Machine-learning estimates for materials that may not exist (not simulated directly).

Cu₂K₂Te₅ in Cmcm by ML-r2SCAN -> bulk resistivity at room temperature 100 uOhm cm
Cu₃Ge₄Pu₆Sr₆Zr₃ in P4/nmm by ML-PBEsol -> bulk resistivity at room temperature 180 uOhm cm
BiCu₆Hf₂Sr₃ in Cmm2 by ML-r2SCAN -> bulk resistivity at room temperature 59 uOhm cm
BBe₂N₂PTi₄ in P4mm by ML-r2SCAN -> bulk resistivity at room temperature 24.5 uOhm cm
CuS₁₃Sc₃Ta₆ in P-6 by ML-r2SCAN -> bulk resistivity at room temperature 96 uOhm cm
Ru₈Tl in I4/mmm by ML-PBEsol -> bulk resistivity at room temperature 28.8 uOhm cm
Pd4Se in R3m by ML-r2SCAN -> bulk resistivity at room temperature 50 uOhm cm
GeNi₅Sc₆ in Immm by ML-r2SCAN -> bulk resistivity at room temperature 24.8 uOhm cm
AlCuGaScTi₂ in R3m by ML-r2SCAN -> bulk resistivity at room temperature 72 uOhm cm
HfMnSb in F-43m by ML-r2SCAN -> bulk resistivity at room temperature 52 uOhm cm
Sc₂Te₄V in C2/m by ML-PBEsol -> bulk resistivity at room temperature 89 uOhm cm
Mg₃NiRh₂ in P-3m1 by ML-r2SCAN -> bulk resistivity at room temperature 4.61 uOhm cm
Pd₇Zn in Fm-3m by ML-PBEsol -> bulk resistivity at room temperature 10.3 uOhm cm
Co₂Mn₉Nb₂RuZr₄ in Pmm2 by ML-PBEsol with spin–orbit coupling -> bulk resistivity at room temperature 165 uOhm cm
As₂Pd₃RhTh₂ in P2₁/c by ML-PBEsol with spin–orbit coupling -> bulk resistivity at room temperature 89 uOhm cm
LaNiGe2Si in I4mm by ML-r2SCAN -> bulk resistivity at room temperature 20.4 uOhm cm
Mo₁₃N₁₈ in P-62m by ML-PBEsol -> bulk resistivity at room temperature 44.6 uOhm cm
In₃Lu₂N₆O₉Zr₁₀ in C2/m by ML-r2SCAN -> bulk resistivity at room temperature 51 uOhm cm
C₁₅N₇Sc₁₈Sr₆ in I4mm by ML-r2SCAN -> bulk resistivity at room temperature 65 uOhm cm
AsB₄N₃Zr₆ in P-6m2 by ML-r2SCAN -> bulk resistivity at room temperature 33.1 uOhm cm
Fe3As in Cmcm by ML-r2SCAN -> bulk resistivity at room temperature 28.5 uOhm cm
Hf₃PtTi in Cmcm by ML-r2SCAN -> bulk resistivity at room temperature 74 uOhm cm
CoFe₂Zr₃ in Cmmm by ML-PBEsol with spin–orbit coupling -> bulk resistivity at room temperature 21.8 uOhm cm
Au₂SnTm₂ in P4₂/mnm by ML-r2SCAN -> bulk resistivity at room temperature 38.4 uOhm cm
Ti3NbC4 in P-1 by ML-PBEsol -> bulk resistivity at room temperature 14.8 uOhm cm
NbSb in Pnma by ML-r2SCAN -> bulk resistivity at room temperature 49 uOhm cm
CGaTi₂ in P-62c by ML-r2SCAN -> bulk resistivity at room temperature 16.6 uOhm cm
AuSn₂Zr in P4/nmm by ML-r2SCAN -> bulk resistivity at room temperature 33.0 uOhm cm
Mg3ZnGe4As8 in P63/mmc by ML-r2SCAN -> bulk resistivity at room temperature 78 uOhm cm
YCu3 in I4/mmm by ML-PBEsol -> bulk resistivity at room temperature 20.9 uOhm cm
Sc3Co4 in I4/mmm by ML-PBEsol -> bulk resistivity at room temperature 23.7 uOhm cm
Ag₂B₂Hf₂Hg₃Ti in P-3m1 by ML-r2SCAN -> bulk resistivity at room temperature 27.0 uOhm cm